Neural-network predictions.

MoBiRaAgO6 (P21), (102) facet; ML-DFT (r2SCAN); ionization potential: 5.0 eV
AlSi3N5 (Pna21), (010) facet; ML-DFT (r2SCAN); ionization potential: 5.9 eV
beryllium selenide (BeSe) (P42/mmc), (001) facet; ML-r²SCAN+rVV10; ionization potential: 6.0 eV
CoH8C16Se4N8 (Cmmm), (001) surface; ML-r²SCAN+rVV10; ionization potential: 5.4 eV
MoO2F2 (Cmcm), (001) surface; ML-r²SCAN+rVV10; ionization potential: 9.3 eV
Sr2Si2O5(OH)2·H2O (Fdd2), (110) facet; ML-DFT (r2SCAN); ionization potential: 6.0 eV
Na2CaBr4 (Pnma), (001) surface; ML-r²SCAN+rVV10; ionization potential: 7.1 eV
Ti2Li6O7 (C2/c), (010) facet; ML-DFT (r2SCAN); ionization potential: 5.6 eV
Ra5CrH11C6N8 (C2/m), (201) facet; ML-r²SCAN+rVV10; ionization potential: 3.7 eV
Cu2FrSbSe4 (I-42m), (001) facet; ML-DFT (r2SCAN); ionization potential: 3.9 eV
Ba3Cs4Ge2N6 (C2/m), (001) facet; ML-DFT (r2SCAN); ionization potential: 1.3 eV
Ho16HgGe7Te32 (P-43m), (110) facet; ML-DFT (r2SCAN) (remark: 4f levels left out); ionization potential: 4.8 eV
C7H4O2ClF (P-1), (01-1) surface; ML-r²SCAN+rVV10; ionization potential: 6.0 eV
SnSc4O8 (C2/m), (20-1) facet; ML-DFT (r2SCAN); ionization potential: 7.7 eV
Al6BeLa4O16 (C2/c), (13-2) facet; ML-DFT (r2SCAN); ionization potential: 6.1 eV
Li5TiP3 (Imm2), (010) surface; ML-DFT (r2SCAN); ionization potential: 4.1 eV
PdMg15S16 (Im-3m), (211) facet; ML-DFT (r2SCAN); ionization potential: 5.2 eV
AlGaBeO4 (R-3), (10-17) facet; ML-DFT (r2SCAN); ionization potential: 6.6 eV
CaSe3O10 (P21/c), (001) facet; ML-DFT (r2SCAN); ionization potential: 8.8 eV
Ca6CoC2N7 (P21212), (011) facet; ML-DFT (r2SCAN); ionization potential: 2.6 eV
Al2GeS (Pna21), (011) facet; ML-r²SCAN+rVV10; ionization potential: 5.0 eV
ScMg3N3 (P63/mcm), (0001) facet; ML-DFT (r2SCAN); ionization potential: 3.3 eV
SrNaPoBr (P4/nmm), (102) facet; ML-DFT (r2SCAN); ionization potential: 4.4 eV
Cd2SrP2 (P-3m1), (01-11) facet; ML-DFT (r2SCAN); ionization potential: 4.0 eV